We used a machine-learned model to estimate what the named method would give for every value below; these are not calculations or measurements. Some random noise has been added.

In this work, the binding energy E_b for neutral pair from neutral constituents (isolated defects minus complex) for F on Ge's site next to interstitial Ni in zinc-blende SiGe (F-43m, an ordered alloy) at the estimated HSE06 hybrid DFT level is 2.5 eV.
We consider substitutional C adjacent to the N interstitial in diamond cubic elemental silicon (Fd3̄m), for which the estimated HSE06 hybrid DFT binding energy E_b (positive = bound) for neutral pair from neutral constituents is 1.01 eV.
In the case of titanium at an interstitial site neighboring silver at an interstitial site (Tiᵢ–Agᵢ) in silicon (Si), the E_bind (positive if bound) for neutral defects from estimated HSE06 hybrid DFT is about 0.8 eV.
Our estimated HSE06 hybrid DFT estimate of the pairing energy for neutral pair from neutral constituents (energy cost of separating the pair) for the Sc_Ge-Na_i complex in zinc-blende Si0.5Ge0.5 (F-43m, ordered alloy phase) is 1.63 eV.
When Au_Si–Zr_Si in zinc-blende SiGe (alloy in an ordered configuration) is treated with estimated HSE06 hybrid DFT, the E_bind (positive means attraction) for neutral defects is 0.8 eV.
With exchange and correlation described by estimated HSE06 hybrid DFT, the interstitial-to-cluster binding energy for a single molybdenum interstitial attached to a cluster of three Zn substituted next to a vacancy in diamond cubic Si (Fd-3m, #227) (remark: all defects neutral) is 2.0 eV.
For Sc on Si's site next to Sc on Si's site in diamond cubic Si (Fd-3m), estimated HSE06 hybrid DFT gives the complex binding energy (positive means attraction) for neutral pair from neutral constituents as about 2.6 eV.
The E_bind for neutral defects (isolated defects minus complex) for the Ba_Ge-Nb_i associate in α-germanium, according to estimated HSE06 hybrid DFT, is about 2.3 eV.
Property: association energy (neutral pair from neutral constituents, positive means attraction); system: the Ta_Ge-Na_i associate in Ge; estimated HSE06 hybrid DFT value: about 0.66 eV.
The estimated HSE06 hybrid DFT functional places the binding energy Eb (> 0 is attractive) for neutral pair from neutral constituents for a vacancy of Ge next to La on Ge's site in diamond-cubic Ge (Fd-3m) at 2.99 eV.
In estimated HSE06 hybrid DFT, the trap binding energy (last interstitial only, all species neutral, positive if trapped) associated with the vacancy-dopant cluster In4V in diamond cubic silicon (Fd-3m) with an extra oxygen atom between lattice sites attached is 0.9 eV.
With the estimated HSE06 hybrid DFT functional, the binding energy for neutral pair from neutral constituents (positive = bound) for a Co–Ba defect pair (Co<sub>i</sub>–Ba<sub>Si</sub>) in zinc-blende SiGe (ordered alloy structure) works out to 1.86 eV.
Question: For a dopant-vacancy complex of composition Ga3TeV in diamond cubic Si (Fd-3m), what is the total association energy (energy released when the vacancy and all dopants come together, all species neutral) in estimated HSE06 hybrid DFT? Answer: about 6.6 eV.
If you need the E$_b$ (neutral defects, positive means attraction) for a chlorine interstitial next to iron on a lattice site in α-Ge, estimated HSE06 hybrid DFT gives about 0.9 eV.
If you need the binding energy of the complex (neutral defects, positive if bound) for the ruthenium–zirconium complex (Ru<sub>i</sub>–Zr<sub>Ge</sub>) in zinc blende Si<sub>0.5</sub>Ge<sub>0.5</sub> (an ordered alloy), estimated HSE06 hybrid DFT gives 1.52 eV.
